Approximate values from a learned model for real and hypothetical materials (not calculations)

amorphous Si₀.₃₉La₀.₃₅Y₀.₁₄Ti₀.₁₂O₁.₇₅ | ML-HSE06 (remark: a learned potential made the glass) | predicted electronic band gap taking tail states into account: 4.96 eV